Estimates for ideal, clean interfaces

bismuth(011̄2) on top of cadmium diphosphide (100); ML-r2SCAN+rVV10 (remark: this method failed a lab check: work of separation); ideal work of separation: 0.6 J/m²
P21/c Pd7Se2(001) on P4/nmm CaHCl(001); ML-r2SCAN+rVV10 (remark: this method failed a lab check: work of separation); ideal work of separation: 0.46 J/m²
scandium antimonide (100) on top of silver(111); ML-r2SCAN+rVV10; ideal work of separation: 1.37 J/m²
LaPb₃(110) on top of thallium bromide (110); ML-r2SCAN+rVV10 (remark: this method failed a lab check: work of separation); ideal work of separation: 0.86 J/m²
LuRh₂(111) on top of titanium(0001); ML-r2SCAN+rVV10; ideal work of separation: 5.85 J/m²
trigonal lanthanum oxide (0001) on top of BaO₂H₂(001); ML-r2SCAN+rVV10; ideal work of separation: 0.93 J/m²
MgBe₂N₂(0001) on top of scandium niobate (110); ML-r2SCAN+rVV10; ideal work of separation: 0.76 J/m²
aluminum(001) on lead fluoride (111) (fluorite type); ML-r2SCAN+rVV10 (remark: this method failed a lab check: a work of adhesion's change between two substrates); ideal work of separation: 0.95 J/m²